Surrogate-model predictions

hcp Ti, V_Ti-mediated Cl_Ti diffusion by ML-estimated r²SCAN => migration barrier 1.02 eV
bixbyite In2O3, V_O-mediated Te_O diffusion, charge state +2 by ML-r²SCAN => migration barrier 2.68 eV
orthorhombic YF3, interstitial niobium diffusion, charge state +5 by ML-estimated r²SCAN => migration barrier 2.47 eV
BN (F-43m), Ge migration by the vacancy mechanism, zinc-blende, on B's site, paired with a vacancy of B, charge -2 by ML-estimated r²SCAN => migration barrier 3.58 eV
Al2O3 (R-3c), P migration by the vacancy mechanism, corundum, on O's site, paired with a vacancy of O, charge -1 by ML-predicted r²SCAN => migration barrier 4.81 eV
ZrO2 (P42/nmc), Ti migration by the interstitial mechanism, tetragonal, charge +4 by ML-estimated r²SCAN => migration barrier 2.51 eV
CdTe (F-43m), Zr migration by the interstitial mechanism, zinc-blende, charge +4 by ML-estimated r²SCAN => migration barrier 1.57 eV
3C-SiC, interstitial arsenic diffusion, charge state 0 by ML-predicted r²SCAN => migration barrier 1.68 eV
fluorite-type CaF2, V_Ca-mediated Zr_Ca diffusion, charge state -2 by estimated r²SCAN => migration barrier 2.23 eV
GaN, interstitial phosphorus diffusion, charge state +5 by ML-predicted HSE => migration barrier 2.48 eV
bixbyite Sc2O3, interstitial nitrogen diffusion, charge state -1 by surrogate HSE => migration barrier 1.57 eV
C (Fd-3m), Sb migration by the interstitial mechanism, diamond-cubic, charge +3 by estimated r²SCAN => migration barrier 5.77 eV
orthorhombic Si2N2O, interstitial carbon diffusion, charge state 0 by ML-estimated HSE => migration barrier 1.95 eV
zircon-type ZrSiO4, interstitial carbon diffusion, charge state 0 by estimated r²SCAN => migration barrier 1.71 eV
ZnSe (F-43m), Be migration by the vacancy mechanism, zinc-blende, on Zn's site, paired with a vacancy of Zn, charge -2 by ML-r²SCAN => migration barrier 1.47 eV
cuprite Cu2O, interstitial platinum diffusion, charge state 0 by surrogate r²SCAN => migration barrier 0.83 eV
GaSb (F-43m), Ni migration by the interstitial mechanism, zinc-blende, charge +1 by surrogate r²SCAN => migration barrier 0.3 eV
TaN (P-6m2), Au migration by the vacancy mechanism, WC-type, on N's site, paired with a vacancy of N by surrogate r²SCAN => migration barrier 4.79 eV
monoclinic HfO2, interstitial iron diffusion, charge state +3 by ML-HSE => migration barrier 3.09 eV
ZrN (Fm-3m), Sn migration by the vacancy mechanism, rock-salt, on Zr's site, paired with a vacancy of Zr by estimated r²SCAN => migration barrier 3.55 eV
ZnS (F-43m), Cu migration by the interstitial mechanism, zinc-blende, charge 0 by surrogate r²SCAN => migration barrier 0.4 eV
AlAs, interstitial niobium diffusion, charge state +3 by estimated r²SCAN => migration barrier 1.71 eV
hexagonal La2O3, interstitial palladium diffusion, charge state +2 by estimated r²SCAN => migration barrier 1.43 eV
Y3Al5O12 (Ia-3d), Ga migration by the interstitial mechanism, garnet, charge +3 by estimated r²SCAN => migration barrier 0.83 eV
InP, V_In-mediated Al_In diffusion, charge state -3 by estimated r²SCAN => migration barrier 2.26 eV
Ga2O3 (C2/m), H migration by the interstitial mechanism, β-phase, charge -1 by ML-estimated r²SCAN => migration barrier 0.96 eV
ZnTe (F-43m), S migration by the interstitial mechanism, zinc-blende, charge +2 by ML-r²SCAN => migration barrier 0.68 eV
anatase TiO2, interstitial phosphorus diffusion, charge state +1 by ML-predicted r²SCAN => migration barrier 1.37 eV
ZnO (P63mc), Ni migration by the interstitial mechanism, wurtzite, charge +1 by estimated HSE => migration barrier 0.44 eV
rhombohedral LaAlO3, interstitial indium diffusion, charge state +3 by surrogate r²SCAN => migration barrier 1.22 eV
zinc-blende BAs, interstitial selenium diffusion, charge state 0 by estimated HSE => migration barrier 1.77 eV
AlN, interstitial molybdenum diffusion, charge state +1 by ML-estimated HSE => migration barrier 2.03 eV